Approximate values from a learned model for known or invented materials:

With an ML model of a dielectric-dependent hybrid+SOC, we obtain for La0.5Y0.5InO3/SrGeO3 on LaInO3(001) (remark: this method failed a lab check) a conduction-band edge of SrGeO3 above that of La0.5Y0.5InO3 of -2.59 eV.

Calculations on rhombohedral Mn4Rh3Pt (R-3m, No. 166) with ML-DFT (r2SCAN) yield a ħω_p of 3.90 eV.

Calculations on the (100) monoclinic YZr5N6 surface (C2/m, No. 12) with ML-BEEF-vdW, on RPBE's structures yield an O adsorption energy (BEEF-vdW) of -1.31 eV.

With ML-DFT (r2SCAN), we obtain for monoclinic Mn2Zn6Ge (C2/m, No. 12) a predicted VBM–CBM gap of 0.00 eV.

With an ML model of a learned potential, we obtain for amorphous Ge0.16Si0.07Te0.04Se0.16S0.57 a ρ_mass of 2.63 g cm⁻³.

Calculations on the (01-12) rhombohedral HfTc3C4 surface (R3m, No. 160) with ML-DFT (r2SCAN) yield a surface energy γ of 2.61 J m-2.

With ML-r2SCAN+rVV10 with HSE06 band edges, we obtain for Ta(110) in contact with Cu2O(111) (cuprite type) an electron Schottky barrier of 0.89 eV.

With ML-DFT (r2SCAN), we obtain for hexagonal YCu3C6S3 (P63/mmc, No. 194) a shear modulus of 51 GPa.

With ML-r2SCAN+U, we obtain for KMn16O32 (Pm) a formation enthalpy of -1.85 eV per atom.

With ML-r2SCAN+rVV10, we obtain for the (001) surface of Bi5O7F (P-1) a surface energy γ of 0.34 J m-2.

With ML-r2SCAN with HSE06 band edges, we obtain for a nickel-on-indium substitution (NiIn) in triclinic In(SeO3)(OH) (P-1, No. 2) (remark: further charges may be stable) an E(+/0) - E_VBM of 0.98 eV.

With ML-r2SCAN with HSE06 band edges, we obtain for N on O's site in BaTi2O5 (Pnma) (in the growth that favours it most) (remark: further charges may be stable) a defect formation energy E^f for a mid-gap Fermi level of 1.98 eV.